1. triclinic RbSbH2Cl8 (space group P-1), substitutional W impurity at the Sb site (WSb): ML-r2SCAN+rVV10 with HSE06 band edges (remark: further charges may be stable) (+1/0) defect level above the top of the valence band 1.73 eV